Values estimated by a neural network for known or invented materials:

Formula & Symmetry & Theory & K$_{0}$ [GPa] \\
\hline
Sn$_{5}$Ni$_{6}$Y$_{3}$ & No. 71 & ML-r2SCAN & 112 \\